Machine-learned estimates follow: all values approximate what the named method would give, and none is a calculation or measurement. Some random noise has been added.

In estimated r2SCAN, the segregation energy (final minus initial energy as the dopant leaves the semiconductor interior for the best interface site) associated with the Au2Ga/Si(001) interface with the Al interstitial (remark: an idealized interface) is -2.8 eV.
Modelling an extra Co atom between lattice sites and a single Hf interstitial on neighbouring sites in HfSiO4 (remark: all defects neutral) with estimated HSE06, one finds that the binding energy is about 1.4 eV.
The estimated r2SCAN+rVV10 result for the work of separation after relaxation of Hf(0001) on Hf-ended HfB2(0001) (aluminium diboride structure) with 11.8 atoms/nm² of C trapped beneath the film (remark: this method has passed no lab check, and failed one on pairs that react) is about 5.4 J/m2.
Estimated interface segregation energy (referenced to the dopant inside the semiconductor, negative if the best interface site attracts it) for the Zr interstitial located at the SiGe(001)/Ga boundary (remark: an idealized interface) (estimated r2SCAN): about -2.0 eV.
With exchange and correlation described by estimated r2SCAN, the bulk-to-interface segregation energy for N at a site normally held by Si at the plane of contact between ScRh3 and Si(001) (remark: an idealized interface) is -2.48 eV.
Note on an interface between W5Si3 and Si(111) containing a single Ru interstitial (remark: an idealized interface): segregation energy per dopant atom with estimated r2SCAN is about -2.8 eV.
For Ta substituting for Si and Zn at an interstitial site in adjacent positions in the silicon lattice, the estimated HSE06 neutral binding energy (referenced to the two isolated neutral defects, positive if pairing is favoured) is 1.4 eV.
For the interface segregation energy (referenced to the dopant inside the semiconductor, negative if the best interface site attracts it) of an interface between Li (bcc) and Si(111) containing an interstitial Ta atom (remark: an idealized interface), estimated r2SCAN yields -0.4 eV.
The short answer is that the estimated r2SCAN interfacial segregation energy (energy at the preferred interface site, taking the semiconductor interior as zero) for Mn at an interstitial site at the junction of NiGe and Si(111) (remark: an idealized interface) is -2.1 eV.
In this work, the interfacial work of separation for the CuPd(110)/WO2(100) (tugarinovite structure) interface with H impurities at 4.5e14 cm⁻² (remark: not checked against measurements) at the estimated r2SCAN level is 1.18 J/m2.
